Surrogate-model predictions for materials that may not exist (not calculations)

Compound & Symmetry & System & Theory & Remark & Transition level above valence band (0/-1) [eV] \\
\hline
Li2FeO2 (lithium iron oxide) & Pbcn & interstitial O & ML-r²SCAN with HSE06 band edges & further charges may be stable & 1.54 \\
NaLaAl4S8 & Fddd & Al on La's site & ML-r²SCAN with HSE06 band edges & further charges may be stable & 2.83 \\
GdSc3O6 (gadolinium scandium oxide) & Pc & Mg dopant on a Sc site & ML-r²SCAN with HSE06 band edges & further charges may be stable & 0.87 \\
Ca2VN3 (calcium vanadium nitride) & C2/c & Si dopant on a vanadium site & ML-r²SCAN with HSE06 band edges & further charges may be stable & 0.47 \\
olivine-type Mg2GeS4 & - & Ge-on-S antisite & ML-r²SCAN with HSE06 band edges & further charges may be stable & 2.56 \\
AgP15 & P-1 & Ge on P's site & ML-r²SCAN+rVV10 with HSE06 band edges & further charges may be stable & 0.63 \\
Sr6CaZr(BO3)6 & R-3 & N on O's site & ML-HSE06 & further charges may be stable & 2.22 \\
BaGeTeO6 & P312 & N on Te's site & ML-HSE06 & further charges may be stable & 2.33 \\
SiAs2 (silicon diarsenide) & Pbam & S dopant on an As site & ML-DD-RSH-CAM & further charges may be stable & 1.47 \\
Ba3P2Te6 & R-3c & N dopant on a Te site & ML-r²SCAN+rVV10 with HSE06 band edges & further charges may be stable & 0.42 \\
CsTl2LaSeS2 & P2_1/m & Se vacancy & ML-r²SCAN+rVV10 with HSE06 band edges & further charges may be stable & 1.89 \\
CaSiP2Pb & P21 & Pb vacancy & ML-r²SCAN with HSE06 band edges & further charges may be stable & 0.04 \\
Be2Si2AsP3 & C2 & Nb on Si's site & ML-r²SCAN with HSE06 band edges & further charges may be stable & 1.44 \\
CaMgS2 (calcium magnesium sulfide) & P3m1 & S-on-Ca antisite & ML-HSE06 & further charges may be stable & 2.11 \\
CdZn3Se4 (cadmium zinc selenide) & P-4m2 & Pm dopant on a Zn site & ML-r²SCAN+rVV10 with HSE06 band edges & further charges may be stable; 4f levels left out & 2.36 \\
MgAl2O4 & Cmcm & Ca on Al's site & ML-HSE06 & further charges may be stable & 0.81 \\
Ag2SnTe2Se & Cmc21 & V on Sn's site & ML-r²SCAN+rVV10 with HSE06 band edges & further charges may be stable & 0.40 \\
Ba4PtSi2O10 & Cmce & K dopant on a Ba site & ML-HSE06 & further charges may be stable & 0.52 \\
AgIn5Se8 (silver indium selenide) & P-42m & Se-on-In antisite & ML-HSE06 & further charges may be stable & 0.65 \\
beta-strontium imide & - & C dopant on a N site & ML-r²SCAN with HSE06 band edges & further charges may be stable & 1.62 \\
Cu2InGaS4 (copper indium gallium sulfide) & I-4 & Cu vacancy & ML-DD-RSH-CAM & further charges may be stable & 0.24 \\
Ti9Hg4Ge3Te4O38 & P2_1/c & Ge vacancy & ML-HSE06 & further charges may be stable & 1.09 \\
ZnBe3Se4 (zinc beryllium selenide) & P-43m & Li dopant on a Be site & ML-r²SCAN+rVV10 with HSE06 band edges & further charges may be stable & 0.29 \\
Ag3TaS4 (silver tantalum sulfide) & P-43m & Ni dopant on a Ta site & ML-HSE06 & further charges may be stable & 0.71 \\